Estimates, from a fitted model

# ML-estimated band gap [eV]; ML-estimated θ_D [K]; ML-estimated atomic volume [Å³]
Cs₃La₁.₈As₀.₂Br₉ = 4.3 130 38.2
CsInO₂ = 3.5 250 19.82
Al₆Er₂S₁₃Zn = 3.2 350 20.5
AgCuF6 = 1.9 270 12.77
Cs2RhSe8 = 1.3 150 30.7
La0.1Gd0.9P5 = 0.75 340 20.5
C4H19Cs19Hg7N4Se18.4Te0.6 = 2.0 120 26.6
Co₁.₂Fe₁.₈Al₂Se₂ = 0.31 350 15.17
Ca₀.₂₅La₀.₇₅Ru₄P₁₂ = 0.34 570 15.39
Ca₀.₉₉Eu₀.₀₁Al₁₂O₁₉ = 7.6 900 9.10
Ba₃(PS₄)₂ = 3.4 250 25.7
Ba₂CoLi₂(SO)₂ [I4/mmm] = 2.2 300 17.84
Al2BeTe4 = 2.5 240 28.6
Rb₂YbO₆ = 3.2 240 16.88
TlFeTe₀.₀₆Se₁.₉₄ [C2/m] = 0.60 150 25.9
MgTi₂(AsO₅)₂ = 3.2 540 12.02
Sb4Pt(SeO3)4 = 2.5 280 16.41
AlSb(SO₃)₃ = 4.8 310 14.34
Sr₄Se₁₃Sb₆ = 1.1 190 28.3
K₃AsS₃ = 3.0 210 29.1
CeCs₀.₀₃Cd₂.₉₇P₃ = 0.74 260 23.6
Na₀.₅GePb₁.₇₅S₃.₉₉Se₀.₀₁ = 2.0 190 24.6
BaPd₃O₄ [Pm3̄n] = 0.33 360 13.31
CsEr₇S₁₁ = 2.1 250 25.2